Estimated by a model fitted to DFT

| crystal | symmetry | system | theory | result |
|---|---|---|---|---|
| α-Al2O3 | - | tin–gallium complex (Sn_{Al}–Ga_{Al}) | estimated hybrid DFT (HSE06) | binding energy (positive if they attract) (Ga_Al(0) + Sn_Al(-1) → Ga_Al–Sn_Al(-1)) 0.14 eV |
| monoclinic ZrO2 | P21/c | Sc on Zr's site next to W on Zr's site | ML-hybrid DFT (HSE06) | binding energy (positive if they attract) (between neutral defects) 3.23 eV |